Within ML-r2SCAN, Ca$_{6}$Sn$_{2}$PF in Fm$\bar{3}$m, No. 225 is found to have an elastic shear modulus of 35.1 GPa. Within ML-r2SCAN with hybrid band edges, Ta$_{2}$O$_{5}$/GaN (remark: a learned potential made the glass; this method failed a lab check) is found to have a CBO (insulator relative to the semiconductor) of 1.26 eV. The (100) surface of Bi12GeO20 in I-4 was studied in ML-r2SCAN, where its E$_{vac}$ − E$_{VBM}$ equals 5.25 eV. CuInTeLi in Cc, No. 9 was studied in ML-r2SCAN, where its ΔE$_{f}$ equals -0.42 eV atom⁻¹. Within ML-RPBE, SrNiSn$_{3}$(221) surface in Cmmm, No. 65 is found to have an E$_{ads}$(H) from RPBE of -0.10 eV. TmCaSn$_{4}$(111) surface in Amm2, No. 38 was studied in ML-r2SCAN, where its surface energy equals 0.72 J m-2. Within ML-HSE06, Sr3O2 in P-3m1 is found to have an estimated energy band gap of 0.00 eV. Sn$_{2}$Ge$_{5}$Si in C2/m, No. 12 was studied in ML-r2SCAN (remark: without LO-TO splitting), where its highest Γ-point phonon frequency equals 384 cm^-1. CuSCO in P6$_{3}$mc, No. 186 was studied in ML-r2SCAN, where its bulk elastic modulus equals 35.5 GPa. Al$_{0.5}$Ta$_{0.5}$O$_{1.71}$P$_{0.19}$/monolayer MoSe$_{2}$ was studied in ML-r2SCAN with hybrid band edges (remark: a learned potential made the glass; this method failed a lab check), where its CBO (insulator relative to the semiconductor) equals 1.23 eV. Within ML-r2SCAN+U, Cu$_{3}$Ti$_{2}$Ta$_{2}$O$_{12}$ in Pn$\bar{3}$, No. 201 is found to have an average electron effective mass of 1.98 m0. Within ML-r2SCAN, Ti$_{3}$Ta in P2$_{1}$/m, No. 11 is found to have an elastic shear modulus of 42.4 GPa. Within ML-r2SCAN, Ba$_{2}$CuInS$_{4}$ in Pna2$_{1}$, No. 33 (at 300 K) is found to have a κ$_{lat}$ without phonon-isotope scattering of 0.82 W/(m·K). Within ML-r2SCAN, a stack with a mixed oxide of cesium (75%) and zirconium (25%) between amorphous SiO$_{2}$ and amorphous HfO$_{2}$ (remark: a learned potential made the glass; this method failed a lab check; the HfO2 is largely crystalline) is found to have a V$_{t}$ shift of -1.700 V. Ca$_{2}$Ta$_{2}$O$_{7}$(100) covered by β-W(100) was studied in ML-r2SCAN+rVV10 (remark: this method failed a lab check), where its work of separation equals 2.25 J m-2. Within ML-r2SCAN, a dilute Pd dopant in body-centered cubic niobium is found to have a solution enthalpy referenced to the pure solute element of -0.89 eV.